ML-r2SCAN+rVV10 gives amorphous 81.6ZnO·11.7Ta2O5·3.4TeO2·3.4ZrO2 (remark: a learned potential made the glass) a formation energy per atom (E_form) of -2.1 eV/atom.

ML-r²SCAN gives Ca46Zr38B16 metallic glass (remark: a learned potential made the glass) a formation energy per atom (E_form) of 0.1 eV/atom.

ML-r2SCAN+rVV10 gives a-Si56N44 (2.563 g/cm3) (remark: a learned potential made the glass) a formation energy per atom (E_form) of -0.7 eV/atom.

ML-r2SCAN+rVV10 gives amorphous 35.5La2O3·41.1SiO2·17MgO·6.4Al2O3 (remark: a learned potential made the glass) a formation energy per atom (E_form) of -3.5 eV/atom.

ML-r2SCAN+rVV10 predicts that a-Hf0.65Al0.26Sr0.09O1.526N0.17 (remark: a learned potential made the glass) has a formation energy per atom (E_form) of -3.4 eV/atom.

ML-r2SCAN+rVV10 predicts that amorphous C58O42 at 2.086 g/cm³ (remark: a learned potential made the glass) has a formation energy per atom (E_form) of -0.7 eV/atom.

ML-r2SCAN+rVV10 gives amorphous Cu64Ti36 at 1.698 g/cm³ (remark: a learned potential made the glass) a formation energy per atom (E_form) of 0.1 eV/atom.

ML-r2SCAN+rVV10 gives amorphous 37B2O3·34.2SiO2·28.8ZnO (remark: a learned potential made the glass) a formation energy per atom (E_form) of -2.5 eV/atom.

ML-r2SCAN+rVV10 gives a-Al34Fe19Si5N42 (1.649 g/cm3) (remark: a learned potential made the glass) a formation energy per atom (E_form) of -0.9 eV/atom.

ML-r2SCAN+rVV10 predicts that amorphous 65.1SnO2·14.3In2O3·20.6ZrO2 (remark: a learned potential made the glass) has a formation energy per atom (E_form) of -2.1 eV/atom.

ML-r2SCAN+rVV10 predicts that amorphous 79.8ZnO·13.8GeO2·6.4Ga2O3 (remark: a learned potential made the glass) has a formation energy per atom (E_form) of -1.7 eV/atom.

ML-r²SCAN predicts that Fe48La22B30 metallic glass (remark: a learned potential made the glass) has a formation energy per atom (E_form) of 0.0 eV/atom.

ML-r2SCAN+rVV10 gives amorphous Ge10Se61S29 (remark: a learned potential made the glass) a formation energy per atom (E_form) of 0.0 eV/atom.

ML-r²SCAN gives Co69Zr14Ta11P6 metallic glass (remark: a learned potential made the glass) a formation energy per atom (E_form) of -0.1 eV/atom.

ML-r2SCAN+rVV10 gives amorphous 50.4Al2O3·40.6MgO·9TiO2 (remark: a learned potential made the glass) a formation energy per atom (E_form) of -3.2 eV/atom.

ML-r2SCAN+rVV10 predicts that amorphous Si28As14Se58 (remark: a learned potential made the glass) has a formation energy per atom (E_form) of -0.3 eV/atom.

ML-r2SCAN+rVV10 gives a-Si36B25C18H21 (1.835 g/cm3) (remark: a learned potential made the glass) a formation energy per atom (E_form) of 0.2 eV/atom.

ML-r2SCAN+rVV10 predicts that a-Si57C7H36 (2.215 g/cm3) (remark: a learned potential made the glass) has a formation energy per atom (E_form) of 0.2 eV/atom.

ML-r2SCAN+rVV10 predicts that a-Ba15Ga13Te72 (remark: a learned potential made the glass) has a formation energy per atom (E_form) of -0.4 eV/atom.

ML-r2SCAN+rVV10 predicts that amorphous 94.7TiO2·5.3Al2O3 (remark: a learned potential made the glass) has a formation energy per atom (E_form) of -3.3 eV/atom.

ML-r2SCAN+rVV10 gives amorphous Co47Ti35La18 oxide (remark: a learned potential made the glass) a formation energy per atom (E_form) of -2.8 eV/atom.

ML-r2SCAN+rVV10 predicts that amorphous Se77Zr23 oxide (remark: a learned potential made the glass) has a formation energy per atom (E_form) of -1.7 eV/atom.

ML-r2SCAN+rVV10 gives amorphous Ge15S54Se25Te6 (remark: a learned potential made the glass) a formation energy per atom (E_form) of -0.1 eV/atom.

ML-r²SCAN gives amorphous Fe76Nb15Si9 (remark: a learned potential made the glass) a formation energy per atom (E_form) of 0.0 eV/atom.

ML-r2SCAN+rVV10 predicts that a-Ge21Sb33Te46 (remark: a learned potential made the glass) has a formation energy per atom (E_form) of 0.1 eV/atom.

ML-r²SCAN predicts that Co60Fe32B8 metallic glass (remark: a learned potential made the glass) has a formation energy per atom (E_form) of 0.1 eV/atom.

ML-r2SCAN+rVV10 predicts that a-As11Se86S3 (remark: a learned potential made the glass) has a formation energy per atom (E_form) of 0.1 eV/atom.

ML-r2SCAN+rVV10 gives a-W11Te55Se34 (remark: a learned potential made the glass) a formation energy per atom (E_form) of 0.0 eV/atom.

ML-r2SCAN+rVV10 gives a-Ga34Te38Se28 (remark: a learned potential made the glass) a formation energy per atom (E_form) of -0.3 eV/atom.

ML-r²SCAN predicts that Fe67Zr15Ti5B13 metallic glass (remark: a learned potential made the glass) has a formation energy per atom (E_form) of 0.0 eV/atom.

ML-r2SCAN+rVV10 predicts that amorphous Hf52Al44Y4 oxynitride with 39% N (remark: a learned potential made the glass) has a formation energy per atom (E_form) of -2.7 eV/atom.

ML-r2SCAN+rVV10 gives amorphous Fe41Ge27Hf24Zr8 oxide (remark: a learned potential made the glass) a formation energy per atom (E_form) of -2.6 eV/atom.